EuRu2P2 (I4/mmm, no. 139) | ML-r2SCAN meta-GGA | imaginary dielectric function ε2 (interband only) at 5 eV: 8.39
Ga8N (I4/mmm, no. 139) | ML-r2SCAN meta-GGA | imaginary dielectric function ε2 (interband only) at 5 eV: 3.11
Sr3Mg7Ge4 (C2/m) | ML-r2SCAN meta-GGA | imaginary dielectric function ε2 (interband only) at 5 eV: 4.50
YPt3Al2 (Cmmm, no. 65) | ML-r2SCAN meta-GGA | imaginary dielectric function ε2 (interband only) at 5 eV: 7.31
MnTe4Ru (F-43m) | ML-r2SCAN meta-GGA | imaginary dielectric function ε2 (interband only) at 5 eV: 7.04
Pt4B (R-3m, no. 166) | ML-r2SCAN meta-GGA | imaginary dielectric function ε2 (interband only) at 5 eV: 7.00
ScGeBi4Pt4 (Immm, no. 71) | ML-r2SCAN meta-GGA | imaginary dielectric function ε2 (interband only) at 5 eV: 7.88
MgAg2Bi (I4/mmm) | ML-r2SCAN meta-GGA | imaginary dielectric function ε2 (interband only) at 5 eV: 4.09
Mg4Sb3Se (Cmmm, no. 65) | ML-r2SCAN+rVV10 | imaginary dielectric function ε2 (interband only) at 5 eV: 10.1
WPdPt4 (F-43m, no. 216) | ML-r2SCAN meta-GGA | imaginary dielectric function ε2 (interband only) at 5 eV: 6.80
Ba2Zr2La15 (R-3m, no. 166) | ML-r2SCAN meta-GGA | imaginary dielectric function ε2 (interband only) at 5 eV: 3.05
Zr2Cr5Pd3Pt6Rh4 (R-3m, no. 166) | ML-r2SCAN meta-GGA | imaginary dielectric function ε2 (interband only) at 5 eV: 8.5
Zr2IrCu (P4/mmm) | ML-r2SCAN meta-GGA | imaginary dielectric function ε2 (interband only) at 5 eV: 13.3
BaCa2YFe4 (R-3m, no. 166) | ML-r2SCAN meta-GGA | imaginary dielectric function ε2 (interband only) at 5 eV: 3.44
Zr3Rh4In (Pmma, no. 51) | ML-r2SCAN meta-GGA | imaginary dielectric function ε2 (interband only) at 5 eV: 12.9
Na4RhH4 (I4/m, no. 87) | ML-r2SCAN meta-GGA | imaginary dielectric function ε2 (interband only) at 5 eV: 1.54